Machine-learning estimates, not calculations

| formula | symmetry | case | functional | binding energy (Fermi level at mid-gap) [eV] |
|---|---|---|---|---|
| HfO2 | Pca21 | one Sc atom in place of a host Hf atom immediately neighbouring Na at a site normally held by Hf | ML-predicted HSE06 | -0.43 |